Predictions of a model fitted to DFT for real and hypothetical materials (not calculations).

compound  space group  functional  zero-point vibrational energy (ZPVE) [meV per atom]
ZrHf3N4  R-3m  ML-r²SCAN  59.3
La2AlGaTe3O3  P-1  ML-r²SCAN  40.5